## Pm-3m YPd3(110) on Fm-3m Xe(100)
ML-r²SCAN+rVV10 results
remark: this method failed a lab check
work of separation: 0.38 J/m²

## rubidium lead chloride (RbPb3Cl7) (C2/m, #12)
ML-HSE06 hybrid DFT results
predicted VBM–CBM gap: 4.19 eV

## InAs/In0.125Al0.625Ga0.25Sb interface, coherently strained to (110)-oriented GaAs
ML-HSE06+SOC results
remark: this method failed a lab check
barrier height for electrons going from InAs to In0.125Al0.625Ga0.25Sb: 0.48 eV

## X1 phase yttrium monosilicate
ML-r2SCAN meta-GGA results
direction-averaged coefficient of linear thermal expansion (CLTE) at 300 K: 6.8 ppm/K